ML-r2SCAN predicts that Al on N's site in GaN (P63mc) (remark: further charges may be stable) has a transition level above valence band (0/-1) of 2.41 eV.

ML-r²SCAN with HSE06 band edges gives Tb on Sr's site in SrZr4(PO4)6 (R-3) (remark: further charges may be stable; 4f levels left out) a transition level above valence band (0/-1) of 6.01 eV.

ML-HSE06 predicts that a N-for-O substitution (N$_\text{O}$) in Sr$_2$MgTeO$_6$ (C2/m) (remark: further charges may be stable) has a transition level above valence band (0/-1) of 2.27 eV.

ML-HSE06 gives a Nb-for-Si substitution (Nb$_\text{Si}$) in CaMg$_3$SiN$_4$ (I4$_1$/a) (remark: further charges may be stable) a transition level above valence band (0/-1) of 3.66 eV.

ML-r²SCAN+rVV10 with HSE06 band edges gives a Si-for-Ga substitution (Si$_\text{Ga}$) in GaTeCl (Pnnm) (remark: further charges may be stable) a transition level above valence band (0/-1) of 2.32 eV.

ML-r²SCAN with HSE06 band edges predicts that a Cl-for-O substitution (Cl$_\text{O}$) in CaTe$_2$O$_5$ (P2$_1$/c) (remark: further charges may be stable) has a transition level above valence band (0/-1) of 3.11 eV.

ML-r²SCAN with HSE06 band edges predicts that a Li-for-Ca substitution (Li$_\text{Ca}$) in Ca$_3$WO$_6$ (R$\bar{3}$) (remark: further charges may be stable) has a transition level above valence band (0/-1) of 1.45 eV.

ML-DD-RSH-CAM gives a Fe-for-Nb substitution (Fe$_\text{Nb}$) in Ba$_4$Nb$_2$TeO$_{12}$ (R3m) (remark: further charges may be stable) a transition level above valence band (0/-1) of 1.24 eV.